Estimates for ideal, clean interfaces

tetragonal ZnGeP₂ (110)/half-Heusler DyNiSb (110) interface | ML-estimated r2SCAN+rVV10 | interfacial work of separation 1.7 J/m^2
Au(001) on Re-ended ReB2(0001) (rhenium diboride structure) | ML-estimated r2SCAN+rVV10 (remark: this method has passed no lab check, and failed one on pairs that react) | interfacial work of separation 3.6 J/m^2
B1 HoAs (100)/monoclinic TaSb₂ (201̄) interface | ML-estimated r2SCAN+rVV10 | interfacial work of separation 0.9 J/m^2
I4/mmm SrO2(001) on P4/nmm SnO(001) | ML-estimated r2SCAN+rVV10 | interfacial work of separation 0.2 J/m^2
hexagonal LaGa₂ (101̄2)/tetragonal Ti₄O₅ (100) interface | ML-estimated r2SCAN+rVV10 | interfacial work of separation 1.7 J/m^2
tetragonal Pd₄S (110)/cubic SrPd₂ (100) interface | ML-estimated r2SCAN+rVV10 | interfacial work of separation 2.7 J/m^2
tetragonal V₃B₂ (110)/hexagonal Mg (101̄0) interface | ML-estimated r2SCAN+rVV10 | interfacial work of separation 3 J/m^2
L12 NbRh₃ (100)/scheelite-type SrZnF₄ (001) interface | ML-estimated r2SCAN+rVV10 (remark: this method failed a lab check: work of separation) | interfacial work of separation 1.6 J/m^2
Fm-3m ZrB12(100) on P63/mcm Ta5N6(10-10) | ML-estimated r2SCAN+rVV10 | interfacial work of separation 4.2 J/m^2
bct In (110)/cubic FeNi₃ (100) interface | ML-estimated r2SCAN+rVV10 | interfacial work of separation 2.6 J/m^2
Fm-3m Au(110) on Ia-3 AgSbF6(110) | ML-estimated r2SCAN+rVV10 (remark: this method failed a lab check: work of separation) | interfacial work of separation 0.7 J/m^2
cubic NdSe (100)/monoclinic NdS₂ (100) interface | ML-estimated r2SCAN+rVV10 (remark: this method failed a lab check: work of separation) | interfacial work of separation 1.5 J/m^2